At the ML-r²SCAN level, RhGaO₃ (space group #161) (temperature: 300) shows a Tr(κL)/3 of the isotopically pure material at 300 K (BTE, r2SCAN functional) of 23.3 W/m-K.

At the ML model of a dielectric-dependent hybrid + SOC level, the β-Al₀.₅In₀.₅GaO₃–β-Al₀.₂₅Ga₁.₇₅O₃ heterointerface, strained to β-Al₀.₇₅Ga₁.₂₅O₃ (−201) (remark: this method failed a lab check) shows a CBO (β-Al₀.₂₅Ga₁.₇₅O₃ − β-Al₀.₅In₀.₅GaO₃) of 0.17 eV.

At the ML-r²SCAN level, LaH₂ (space group #225) shows a ΔHf of -0.72 eV/atom.

According to ML-r²SCAN, the GaNaGeSiBr₄(102) surface (space group #82) has a γ_surf of 0.12 J/m^2.

According to ML-r²SCAN, a solid solution of lead in platinum at a temperature of 800 K has a grain-boundary segregation free energy ΔG_seg of -0.55 eV.

According to ML-r²SCAN, InCd₂AgSb₄ (space group #7) (remark: without LO-TO splitting) has a top zone-centre optical mode of 174 cm⁻¹.

At the ML model of a learned potential level, amorphous Ge22As6Te60S12 shows a density of 4.97 g cm⁻³.

According to ML-r²SCAN, a neutral Mg vacancy in MgF2 (space group Pnma) (Mg-rich) has a formation enthalpy of 13.82 eV.

At the ML model of a dielectric-dependent hybrid + SOC level, the KNbO₃–KNbO₃ heterointerface, strained to BaSn₀.₅Ge₀.₅O₃ (001) (remark: this method failed a lab check) shows a VBO (first layer − the second layer) of 0.01 eV.

According to ML-r²SCAN, PdAs₂O₆ (space group #53) has a hole effective mass of 6.1 m_0.

According to ML-r²SCAN, crystalline Ta3MoN4 on amorphous HfO2 with 4.5 O/nm² between them (remark: a learned potential made the glass; this method failed a lab check) has an effective metal work function of 4.77 eV.

At the ML-HSE06 level, the (001) surface of GaSbS3 (space group Pnma) (from the bulk band edges) shows an ionisation energy of 6.37 eV.

According to ML-HSE06 + SOC, InAs0.3125Sb0.6875/Zn0.6875Cd0.3125Se on InP(001) (remark: this method failed a lab check) has a CBO (Zn₀.₆₈₇₅Cd₀.₃₁₂₅Se − InAs₀.₃₁₂₅Sb₀.₆₈₇₅) of 0.17 eV.

At the ML-r2SCAN+rVV10 level, amorphous P53Nb26La21 oxide (remark: a learned potential made the glass) shows an elastic modulus of 56 GPa.

According to ML-r2SCAN+rVV10, SnBeAs₂ (space group #122) (remark: without LO-TO splitting) has a top zone-centre optical mode of 537 cm⁻¹.

According to ML-r²SCAN, AgHoC₂O₆ (space group #15) has a low-frequency dielectric constant of 9.1.

According to ML-r2SCAN+U+rVV10, MoNaRb₂F₆ (space group #225) has an effective mass of electrons of 0.62 m_0.

At the ML-r²SCAN level, crystalline V3WN4 on amorphous ZrO2 (remark: a learned potential made the glass; this method failed a lab check) shows an effective metal work function of 3.78 eV.

According to ML-r2SCAN+rVV10, Ni2V2O7 (space group P-3) has an effective mass of electrons of 6.9 m_0.

At the ML-HSE06 + SOC level, the In₀.₅Ga₀.₅As₀.₆₂₅P₀.₃₇₅–MgTe heterointerface, strained to In₀.₅₆₂₅Ga₀.₄₃₇₅As (110) (remark: this method failed a lab check) shows a VBO (In₀.₅Ga₀.₅As₀.₆₂₅P₀.₃₇₅ − MgTe) of 0.39 eV.

At the ML-r²SCAN level, Co-Ta-Zr-Cu metallic glass (22 at.% Ta, 14 at.% Zr and 6 at.% Cu, balance Co) (remark: a learned potential made the glass; the modulus is about 15% above a fully relaxed glass's) shows an elastic modulus of 135 GPa.

At the ML-vdW-DF3-opt2 level, the La₂Sn₂Te₅(01-11) surface (space group #164) shows an ionisation energy of 4.62 eV.

According to ML-r2SCAN+rVV10, CoAsS(010) on an orthorhombic BaTiO₃(100) substrate (remark: this method failed a lab check) has a W_sep of 0.71 J/m^2.

According to ML-HSE06, S substituting for F in TaSrF₇ (space group #11) (remark: further charges may be stable) has a (0/-1) charge transition level above the VBM of 4.91 eV.

At the ML-r2SCAN+rVV10 level, a-Se-As-O (31 at.% As and 25 at.% O, balance Se) (remark: a learned potential made the glass) shows an elastic modulus of 19.1 GPa.

According to ML-HSE06, MgLaOSe₂ (space group #12) has a predicted energy gap of 1.54 eV.

At the ML-r²SCAN level, the (331) surface of Sc6WN8 (space group Fm-3m) shows an ionisation energy of 3.89 eV.

According to ML-HSE06, a vacant Hf site in HfCs₂Br₄F₂ (space group #139) (remark: further charges may be stable) has a (0/-1) charge transition level above the VBM of 1.74 eV.

At the ML-r²SCAN level, a neutral vacant F site in B₇O₅F₁₁ (space group #5) (F-rich limit) shows a formation enthalpy of 6.33 eV.

According to ML-r²SCAN, NaYAs2O7 (space group Fdd2) (remark: without LO-TO splitting) has a top zone-centre optical mode of 943 cm⁻¹.

According to ML-r2SCAN with HSE06's shift, a-Se-Ag-Ti (33 at.% Ag and 10 at.% Ti, balance Se) (remark: a learned potential made the glass; this method failed a lab check) has a predicted Tauc gap energy ET of 1.18 eV.

At the ML-r²SCAN level, Cu₃Pd₉La (space group #12) shows a bulk modulus B of 151 GPa.